Task: estimate the ML-r2SCAN+rVV10 result for aluminum antimonide (F-43m, cubic).
Answer: average linear thermal expansion coefficient at 300 K 4 ppm/K

Task: estimate the ML-DFT-r2SCAN result for Ra$_3$Ta$_6$Ge$_2$O$_{13}$ (Pmn2$_1$, orthorhombic).
Answer: estimated bandgap 0.1 eV

Q: What does ML-DFT-HSE06 give for zinc orthotitanate (Pnma, orthorhombic) (remark: without LO-TO splitting)?
A: The highest optical phonon frequency at Γ is 868 cm-1.

Q: What does ML-DFT-r2SCAN give for LaIrPdAs$_2$ (P4/nmm, tetragonal)?
A: The E$_f$ is -1.0 eV per atom.

Q: What does ML-r2SCAN+rVV10 with HSE06 band edges give for NaTaO$_3$(010) (orthorhombic perovskite type) covered by Y(0001)?
A: The n-type SBH is 0.0 eV.

Task: estimate the ML-RPBE result for the (116) surface of Pd8Bi3Sb3 (I-4m2).
Answer: RPBE adsorption energy of O 1.3 eV

Q: What does ML-DFT-r2SCAN give for the (1 0 0) TiPd$_6$Te surface (P4/mmm, tetragonal)?
A: The surface formation energy is 1.3 J m-2.

Q: What does ML-r2SCAN+rVV10 give for δ-Ni$_2$Si(100) on top of A15 Nb$_3$Au(100) (remark: this method failed a lab check)?
A: The separation work is 4.7 J m-2.

Q: What does ML-DFT-HSE06 give for zinc hydride (P4$_2$/mnm, tetragonal)?
A: The ε$_{inf}$ is 4.8.

Q: What does ML-DFT-r2SCAN give for a crystalline Hf$_3$TaN$_4$ gate electrode on amorphous Al$_2$O$_3$ (remark: a learned potential made the glass; this method failed a lab check)?
A: The effective work function is 4.9 eV.

Q: What does ML-DFT-HSE06 give for the (1 1 0) Mg$_2$SiO$_3$Cl$_2$ surface (I4/m, tetragonal) (from the bulk band edges)?
A: The VBM depth below vacuum is 9.3 eV.

Q: What does ML-HSE06 + spin-orbit coupling give for the junction between In$_{0.25}$Al$_{0.1875}$Ga$_{0.5625}$P and Si, coherently strained to (001)-oriented Si$_{0.75}$Ge$_{0.25}$ (remark: this method failed a lab check)?
A: The CBO (second layer − the first layer) is -0.5 eV.

Q: What does ML-r2SCAN with HSE06 band edges give for an Al substitutional on Ge in MgGa$_2$GeN$_4$ (I-42m, tetragonal) (in the growth environment that most promotes this defect) (remark: further charges may be stable)?
A: The E$_{form}$ (E$_F$ at midgap) is 0.9 eV.

Q: What does ML-DFT-r2SCAN give for a largely disordered BaMo gate electrode on amorphous Al$_2$O$_3$, with 7 O/nm² at the interface (remark: a learned potential made the glass)?
A: The unrelaxed W$_{sep}$ is 2.2 J m-2.

Q: What does ML-DFT-r2SCAN give for Re$_3$Pd$_4$C$_7$Se$_4$ (P-3m1, trigonal)?
A: The estimated bandgap is 0.0 eV.

Q: What does ML-DFT-r2SCAN give for K2CaP4O12 (P21/m)?
A: The bulk modulus is 36 GPa.